Surrogate-model predictions

With ML-HSE06, we obtain for interstitial Fe next to interstitial Fe in diamond cubic Si in Fd-3m a binding energy (positive if they attract) (Fe_i(0) + Fe_i(0) → Fe_i–Fe_i(0)) of 0.35 eV.
With surrogate HSE06, we obtain for Cr at an interstitial site adjacent to the B-on-Hf substitution in monoclinic HfO2 in P21/c an energy gain upon B_Hf(-1) + Cr_i(+1) → B_Hf–Cr_i(0) of 1.85 eV.
With ML-predicted HSE06, we obtain for the Ga-on-In substitution in the first coordination shell of the V_In defect in c-In2O3 a E_B (neutral) of 0.35 eV.
Calculations on an O atom occupying a C site beside Nb at a Si site in 4H-SiC in P63mc with ML-predicted HSE06 yield a complex binding energy for total charge +3 of -0.37 eV.
Calculations on F on O's site next to P on O's site in HfZrO4 in Pc (an ordered alloy) with surrogate HSE06 yield a neutral binding energy of 3.21 eV.